{"formula": "Si(111) with a ZrVSi overlayer", "xc": "ML-r²SCAN", "interfacial energy [J/m2]": 0.7}
{"formula": "NbB on AlGaSb2(110)", "xc": "ML-r²SCAN", "interfacial energy [J/m2]": 1.5}
{"formula": "GaN(10-10) with a ScRh overlayer", "xc": "ML-r²SCAN", "interfacial energy [J/m2]": 0.4}
{"formula": "ZnTe(110) with a ZrSi overlayer", "xc": "ML-r²SCAN", "interfacial energy [J/m2]": 0.7}
{"formula": "Ca5Si3 on β-Ga2O3(100)", "xc": "ML-r²SCAN", "interfacial energy [J/m2]": -3.0}
{"formula": "BAs(110) with a Pd3B overlayer", "xc": "ML-r²SCAN", "interfacial energy [J/m2]": 1.0}
{"formula": "α-Ga2O3(0001) with a V3B2 overlayer", "xc": "ML-r²SCAN", "interfacial energy [J/m2]": -0.9}
{"formula": "ZnO(000-1) with an Y overlayer", "xc": "ML-r²SCAN", "interfacial energy [J/m2]": -7.1}
{"formula": "AlSb(001) with an Au3Cu overlayer", "xc": "ML-r²SCAN", "interfacial energy [J/m2]": 0.1}
{"formula": "Sc5Si3 on AlN(000-1)", "xc": "ML-r²SCAN", "interfacial energy [J/m2]": 1.6}
{"formula": "Nb3Te on β-Ga2O3(001)", "xc": "ML-r²SCAN", "interfacial energy [J/m2]": -0.6}
{"formula": "6H-SiC(0001) with an α-FeSi2 overlayer", "xc": "ML-r²SCAN", "interfacial energy [J/m2]": 1.5}